Estimated by a model fitted to DFT

Crystal	Method	Remark	Result
R-3m RbHoSe2(10-14) on Pnma MgB4(101)	ML-predicted r²SCAN+rVV10	-	interface separation energy 1.4 J/m2
Pm-3m ZrIr3(110) on Pnnm FeSe2(101)	ML-predicted r²SCAN+rVV10	this method failed a lab check: work of separation	interface separation energy 2.6 J/m2
Dy(10-10) grown on BaMg2P2(0001)	ML-predicted r²SCAN+rVV10	this method failed a lab check: work of separation	interface separation energy 1.4 J/m2
film of Ti(0001) on TiSi-ended Ti5Si3(0001) (Mn5Si3 structure)	ML-predicted r²SCAN+rVV10	this method has passed no lab check, and failed one on pairs that react	work of interfacial separation per unit area 4.3 J/m2
Sn(101) grown on cubic C(111)	ML-predicted r²SCAN+rVV10	this method failed a lab check: work of separation	interface separation energy 3.3 J/m2
I4/m Nb21S8(110) on P6322 Ni3N(11-21)	ML-predicted r²SCAN+rVV10	-	interface separation energy 4.4 J/m2
Pm-3m ZrRu(110) on C2/m Sc2Si2O7(010)	ML-predicted r²SCAN+rVV10	this method failed a lab check: work of separation	interface separation energy 1.9 J/m2
P-421m BaSe3(101) on R-3m Bi2Te2S(0001)	ML-predicted r²SCAN+rVV10	-	interface separation energy 0.3 J/m2
CeO2(110) grown on Ba4Sb2O(101)	ML-predicted r²SCAN+rVV10	-	interface separation energy 1 J/m2
Hf2Si(211) grown on HfTe2(0001)	ML-predicted r²SCAN+rVV10	-	interface separation energy 1 J/m2
Ba3GeO(010) grown on Cu2ZnSnS4(001)	ML-predicted r²SCAN+rVV10	-	interface separation energy 1.7 J/m2
Zr3Te(110) grown on CaAg(001)	ML-predicted r²SCAN+rVV10	-	interface separation energy 2.1 J/m2
V(100) grown on MgGeP2(100)	ML-predicted r²SCAN+rVV10	this method failed a lab check: work of separation	interface separation energy 3.6 J/m2
Co2MnGa(111) grown on NbAs(001)	ML-predicted r²SCAN+rVV10	-	interface separation energy 4.9 J/m2
WC(10-10) grown on BeO(11-20)	ML-predicted r²SCAN+rVV10	this method failed a lab check: work of separation	interface separation energy 0.3 J/m2
AuZn(110) grown on Bi(0001)	ML-predicted r²SCAN+rVV10	-	interface separation energy 0.9 J/m2
YI3(0001) grown on ScPO4(100)	ML-predicted r²SCAN+rVV10	-	interface separation energy 0.2 J/m2
Ag2F(10-10) grown on Sn(100)	ML-predicted r²SCAN+rVV10	-	interface separation energy 1.3 J/m2
I4/mmm VNi3(001) on I-42d MgGeP2(101)	ML-predicted r²SCAN+rVV10	this method failed a lab check: work of separation	interface separation energy 2.8 J/m2
P4/nmm PbClF(001) on R-3 Ba2BiSbO6(01-12)	ML-predicted r²SCAN+rVV10	-	interface separation energy 0.5 J/m2
TaN(10-10) (P-6m2) grown on V5Si3(100)	ML-predicted r²SCAN+rVV10	-	interface separation energy 3.8 J/m2
InBi(001) grown on Mo2N(101)	ML-predicted r²SCAN+rVV10	-	interface separation energy 2.2 J/m2
hexagonal C(0001) grown on Sr2Si(100)	ML-predicted r²SCAN+rVV10	this method failed a lab check: work of separation	interface separation energy 0.6 J/m2
Pm-3m MgAg(100) on P41212 TeO2(101)	ML-predicted r²SCAN+rVV10	this method failed a lab check: work of separation	interface separation energy 2.6 J/m2